Learned estimates of DFT results for real and hypothetical materials (not calculations)

trigonal Sc5BPtO2 (space group P-3) was studied in ML-r2SCAN meta-GGA, where its B equals 127 GPa. hexagonal TmInSeSO (space group P63/mmc) was studied in ML-r²SCAN+rVV10, where its vibrational free energy at 200 K equals 17 meV per atom. orthorhombic La2RhPdAl (space group Pmmn) was studied in ML-r2SCAN meta-GGA, where its lightness (L*) equals 77. AgMg2Sn4 (space group R-3m) was studied in ML-r2SCAN meta-GGA, where its vm equals 1.7 km/s. Within ML-r2SCAN meta-GGA, orthorhombic Ta7Ru (space group Pmmm) is found to have a lightness (L*) of 80. Ga(TeO4)F (space group C2/c) was studied in ML-r2SCAN meta-GGA, where its stiffness matrix element C13 equals 61 GPa. hexagonal RbNiI3(10-10) (space group P63/mmc) (from the bulk band edges) was studied in ML-HSE06 hybrid DFT, where its conduction band minimum below the vacuum level equals 3.2 eV. Within ML-r2SCAN meta-GGA, orthorhombic LaScO2Te (space group Cmcm) is found to have a mean phonon frequency of 252 cm^-1. triclinic C9H7ClN2O2 (space group P-1) was studied in ML-r²SCAN + SOC, where its valence-band spin splitting equals 0.0 meV. monoclinic La4GePS2 (space group P2/m) was studied in ML-r²SCAN+rVV10, where its ε2^inter(1.25 eV) equals 7. Within ML-r2SCAN meta-GGA, tetragonal Sr2GaPt4Ge3 (space group P-4m2) is found to have a ρλ along the most favorable axis of 11 ×10⁻¹⁶ Ω m². rhombohedral Ca3La6Mg6TlPt4Rh2 (space group R-3m) was studied in ML-r2SCAN meta-GGA, where its solar absorptance of an opaque sample equals 41 %. Os2IrB6 (space group Cmcm) was studied in ML-r2SCAN meta-GGA, where its density of states at the Fermi level with spin-orbit coupling equals 0.17 per eV per atom. Within ML-r2SCAN meta-GGA, cubic Ac3Ag3As4 (space group I-43d) is found to have a density of states effective mass of holes of 3.0 mₑ. trigonal Ni2ScSb(OH)12 (space group P-3) was studied in ML-r²SCAN+rVV10, where its estimated minimum vertical band gap in the presence of SOC equals 3.0 eV. Within ML-r2SCAN meta-GGA, tetragonal CaCoC (space group P42/mmc) is found to have a θD of 476 K.